Rough figures, taken from calculations and perturbed at random

crystal	symmetry	case	functional	remark	result
Y3Al5O12	-	0 state of Co_int, garnet, unpaired electrons: 1	approximate HSE06	-	migration barrier (in all three dimensions) 0.26 eV
α-Al2O3	R-3c	Cl on O's site next to Zn on Al's site	approximate HSE06	-	Fermi-level-dependent binding energy at the valence band's top 0.52 eV
wurtzite AlN	-	Li_Al substitutional defect paired with the Ga_Al substitutional defect at nearest-neighbour distance	approximate HSE06	-	ε(+1/0) measured down from the conduction band edge 4.94 eV
SrTiO3	I4/mcm	interstitial Pt atom carrying total charge +2, tetragonal	approximate r2SCAN	-	hopping barrier for long-range diffusion (in all three dimensions) 4.01 eV
TiSi2	Fddd	Zn migration by the vacancy mechanism, C54, on Ti's site, paired with a vacancy of Ti	approximate r2SCAN	-	energy barrier for diffusion (excluding formation) (along [1 0 -1]) 3.5 eV
diamond cubic Si	Fd-3m	nearest-neighbour pair of the Pt_Si substitutional defect and Al substituting for Si	approximate HSE06	-	charge-neutral pair binding energy 1.57 eV
Hf0.5Zr0.5O2 in hafnia's polar orthorhombic form, with Hf and Zr in alternate (001) planes	-	first-neighbour pair formed by F on the O sublattice and a single O vacancy	approximate HSE06	-	defect-pair binding energy for F_O(+1) + v_O(-1) → F_O–v_O(0) 0.5 eV
bulk hexagonal BN	-	Ag_i carrying total charge 0, unpaired electrons: 1	approximate HSE06	-	activation energy for migration (within the (0 0 1) plane) 0.56 eV
bixbyite In2O3	-	Mo on In's site next to Sn on In's site	approximate HSE06	-	+4/+3 thermodynamic level (from VBM) 1.01 eV
GaN	-	interstitial Mo atom in the +2 charge state, wurtzite, unpaired electrons: 2	approximate r2SCAN	-	migration enthalpy (within the (0 0 1) plane) 1.15 eV
La2O3	-	interstitial Br atom with charge -1, hexagonal	approximate r2SCAN	-	activation energy for migration (within the (0 0 1) plane) 0.8 eV
Rh	Fm-3m	Ti migration by the vacancy mechanism, fcc, on Rh's site, paired with a vacancy of Rh	approximate r2SCAN	-	migration barrier (in all three dimensions) 1.73 eV
beta-Ga2O3	C2/m	substitutional N on the O site and an extra Ga atom between lattice sites on neighbouring sites	approximate HSE06	-	thermodynamic charge transition level (+2/0) from the valence band 3.93 eV
rutile SnO2	-	Cl_int in the +1 charge state	approximate r2SCAN	-	migration barrier (along [0 0 1]) 0.43 eV
YF3	Pnma	interstitial P atoms carrying total charge +5, orthorhombic	approximate r2SCAN	1 of the search's elastic bands or relaxations gave no result, which could hide a lower path	migration barrier (along [0 1 0]) 2.57 eV
rutile TiO2	P42/mnm	complex of a hydrogen atom at an interstitial site and a hydrogen interstitial	approximate HSE06	sensitive to the host's soft mode	fixed-charge binding energy (q = +2) 0.21 eV
monoclinic ZrO2	-	first-neighbour pair formed by La occupying one Zr site and the Sc-on-Zr substitution	approximate HSE06	the host may rearrange around La_Zr–Sc_Zr(0)	binding energy for all-neutral constituents 1.81 eV
β-Si3N4	-	Hf_Si-O_N pair	approximate HSE06	the host may rearrange around Hf_Si–O_N(-1); the host may rearrange around O_N(-1)	complex binding energy, Hf_Si(0) + O_N(-1) → Hf_Si–O_N(-1) 0.95 eV
monoclinic HfO2	-	single Al atom replacing Hf as a nearest neighbour of the Mg-on-Hf substitution	approximate HSE06	-	energy released by the reaction Al_Hf(-1) + Mg_Hf(-2) → Al_Hf–Mg_Hf(-3) -0.49 eV
zinc-blende InP	-	Ga on the P site	approximate HSE06	Ga_P(+1) can rearrange into a lower defect	E(+4/+1) − E_VBM -0.15 eV
LaAlO3	R-3c	As on interstitial sites in charge state +3, rhombohedral	approximate HSE06	At the highest saddle the closed shell isn't the lowest electronic state	migration energy (in all three dimensions) 1.95 eV
4H-SiC	-	C_Si-H_i complex	approximate HSE06	-	binding energy of the +1 complex 1.09 eV
SnO	-	Ge atom at an interstitial site, q = 0, tetragonal	approximate HSE06	-	activation energy for migration (within the (0 0 1) plane) 0.42 eV
hafnon, HfSiO4	-	N at a site normally held by O and the La_Hf substitutional defect side by side	approximate HSE06	-	binding energy (positive if they attract) (between neutral defects) 1.21 eV